ML-r2SCAN+rVV10 gives TiTa2Rh3 [Cmmm] a shear modulus of 76 GPa.

ML-r2SCAN+rVV10 predicts that Zr3Ir4Ge4 [Immm] has a shear modulus of 95 GPa.

ML-r2SCAN predicts that Sc4Cr5WO24 [Cmm2] has a shear modulus of 22.4 GPa.

ML-r2SCAN+rVV10 predicts that Tl8SiSnTe6 [I4/m] has a shear modulus of 14.5 GPa.

ML-r2SCAN+rVV10 predicts that SrCa2Se3 [Immm] has a shear modulus of 34.2 GPa.

ML-r2SCAN predicts that Ba2GeO4 [I4/mmm] has a shear modulus of 53 GPa.

ML-r2SCAN gives Ta7FePd8Pt8 [F-43m] a shear modulus of 82 GPa.

ML-r2SCAN predicts that BaS8 [C2/c] has a shear modulus of 5.9 GPa.

ML-r2SCAN+rVV10 gives Sr3Al2Sb4 [C2/m] a shear modulus of 19.7 GPa.

ML-r2SCAN predicts that Sc3RuIr2Si3 [Amm2] has a shear modulus of 104 GPa.

ML-r2SCAN predicts that Ba3TiSn2O9 [P-3m1] has a shear modulus of 103 GPa.

ML-r2SCAN predicts that NbWMoCr [F-43m] has a shear modulus of 101 GPa.